ML-r²SCAN+rVV10 gives amorphous P10Te78Se12 (remark: a learned potential made the glass) a formation energy per atom (E_form) of 0.13 eV per atom. ML-r²SCAN+rVV10 predicts that glassy (GeO2)0.78(Ga2O3)0.22 (remark: a learned potential made the glass) has a formation energy per atom (E_form) of -1.78 eV per atom. ML-r²SCAN+rVV10 gives amorphous Ta56Al25C19 oxide (remark: a learned potential made the glass) a formation energy per atom (E_form) of -2.92 eV per atom. ML-r²SCAN+rVV10 gives glassy Te53Se47 (at.%) (remark: a learned potential made the glass) a formation energy per atom (E_form) of 0.11 eV per atom. ML-r²SCAN+rVV10 gives glassy Ti0.85Zn0.15O0.906N0.629 (remark: a learned potential made the glass) a formation energy per atom (E_form) of -2.34 eV per atom. ML-r²SCAN+rVV10 gives amorphous Mg56Fe24Si20 oxide (remark: a learned potential made the glass) a formation energy per atom (E_form) of -2.78 eV per atom. ML-r²SCAN+rVV10 gives glassy In11P11Te78 (at.%) (remark: a learned potential made the glass) a formation energy per atom (E_form) of 0.02 eV per atom. ML-r²SCAN+rVV10 gives glassy SnO2–In2O3–Ga2O3 (71.8 mol% SnO2, 22.4 mol% In2O3, 5.8 mol% Ga2O3) (remark: a learned potential made the glass) a formation energy per atom (E_form) of -1.78 eV per atom. ML-r²SCAN+rVV10 gives glassy (TeO2)0.674(Al2O3)0.143(TiO2)0.183 (remark: a learned potential made the glass) a formation energy per atom (E_form) of -1.90 eV per atom. ML-r²SCAN+rVV10 gives glassy (TiO2)0.83(Nb2O5)0.088(Ta2O5)0.082 (remark: a learned potential made the glass) a formation energy per atom (E_form) of -3.19 eV per atom. ML-r²SCAN+rVV10 predicts that glassy Si0.89Mg0.11O1.216N0.45 (remark: a learned potential made the glass) has a formation energy per atom (E_form) of -2.37 eV per atom. ML-r²SCAN+rVV10 gives amorphous Sn52Ga36Ni12 oxide (remark: a learned potential made the glass) a formation energy per atom (E_form) of -1.82 eV per atom. ML-r²SCAN+rVV10 gives amorphous Al89Ta11 oxynitride with 15% N (remark: a learned potential made the glass) a formation energy per atom (E_form) of -2.89 eV per atom. ML-r²SCAN+rVV10 predicts that glassy (ZnO)0.785(Ga2O3)0.075(MgO)0.14 (remark: a learned potential made the glass) has a formation energy per atom (E_form) of -1.77 eV per atom. ML-r²SCAN+rVV10 gives amorphous Mg52La26Si22 oxide (remark: a learned potential made the glass) a formation energy per atom (E_form) of -3.21 eV per atom. ML-r²SCAN+rVV10 predicts that glassy (Al2O3)0.37(BaO)0.63 (remark: a learned potential made the glass) has a formation energy per atom (E_form) of -3.21 eV per atom. ML-r²SCAN+rVV10 gives glassy Si95H5 (mass density 2.144 g cm⁻³) (remark: a learned potential made the glass) a formation energy per atom (E_form) of 0.27 eV per atom. ML-r²SCAN predicts that non-crystalline Co55Mg45 (at.%) (remark: a learned potential made the glass) has a formation energy per atom (E_form) of 0.10 eV per atom. ML-r²SCAN+rVV10 predicts that non-crystalline Pb77Ga15Al8 (at.%) (remark: a learned potential made the glass) has a formation energy per atom (E_form) of 0.00 eV per atom. ML-r²SCAN+rVV10 predicts that amorphous Hf52Y27Al21 oxide (remark: a learned potential made the glass) has a formation energy per atom (E_form) of -3.68 eV per atom. ML-r²SCAN+rVV10 gives glassy (Al2O3)0.431(ZrO2)0.35(PbO)0.19(Ta2O5)0.029 (remark: a learned potential made the glass) a formation energy per atom (E_form) of -3.14 eV per atom. ML-r²SCAN+rVV10 predicts that glassy (TeO2)0.822(Al2O3)0.111(TiO2)0.067 (remark: a learned potential made the glass) has a formation energy per atom (E_form) of -1.57 eV per atom. ML-r²SCAN+rVV10 predicts that amorphous Si82Ca13P5 oxide (remark: a learned potential made the glass) has a formation energy per atom (E_form) of -2.99 eV per atom. ML-r²SCAN+rVV10 gives glassy Si52Te9Se39 (at.%) (remark: a learned potential made the glass) a formation energy per atom (E_form) of -0.16 eV per atom. ML-r²SCAN+rVV10 predicts that amorphous Ge12As12Te76 (remark: a learned potential made the glass) has a formation energy per atom (E_form) of 0.10 eV per atom. ML-r²SCAN+rVV10 predicts that glassy (SiO2)0.38(HfO2)0.33(TiO2)0.18(GeO2)0.11 (remark: a learned potential made the glass) has a formation energy per atom (E_form) of -3.11 eV per atom. ML-r²SCAN+rVV10 gives glassy Nb8Ge26Se66 (at.%) (remark: a learned potential made the glass) a formation energy per atom (E_form) of -0.26 eV per atom. ML-r²SCAN+rVV10 gives glassy Ge18Si57Sb25 (at.%) (remark: a learned potential made the glass) a formation energy per atom (E_form) of 0.21 eV per atom. ML-r²SCAN+rVV10 gives amorphous As11La7Se65S17 (remark: a learned potential made the glass) a formation energy per atom (E_form) of -0.14 eV per atom. ML-r²SCAN gives glassy Ti15Ga6W4Si75 (at.%) (remark: a learned potential made the glass) a formation energy per atom (E_form) of 0.09 eV per atom. ML-r²SCAN+rVV10 gives glassy (HfO2)0.482(La2O3)0.176(TiO2)0.341 (remark: a learned potential made the glass) a formation energy per atom (E_form) of -3.66 eV per atom. ML-r²SCAN+rVV10 predicts that glassy SiZrBYON (21.5 at.% Si, 5.7 at.% Zr, 4.7 at.% B, 3.9 at.% Y, 57.7 at.% O and 6.4 at.% N) (remark: a learned potential made the glass) has a formation energy per atom (E_form) of -2.89 eV per atom.